Estimates, from a fitted model

Columns: ML-estimated fundamental band gap [eV]; ML-estimated formation enthalpy per atom [eV atom⁻¹]; ML-estimated Young's modulus [gigapascals]; ML-estimated θ_D [K]; ML-estimated room-temperature thermal conductivity [W/(cm K)]
Mn3TeS6: 1.57 -0.63 67 284 0.0191
C4H19Cs19Hg6.9Cd0.1N4Se19: 2.10 -0.59 18.0 122 0.00457
Sr0.9La0.1TiO3: 3.27 -3.5 253 519 0.051
PbMg0.43Nb0.57O3: 3.30 -2.3 146 342 0.0152
In8S3.89Te11.11 [C2/c]: 1.20 -0.39 34.0 165 0.0072
Mg0.94Sr0.06Zn2As2: 1.07 -0.49 81 299 0.0221
Ce3Gd0.05Y0.95CsO8: 3.39 -3.6 157 388 0.0326
Mo0.4W0.6O2: 0.83 -2.1 274 497 0.130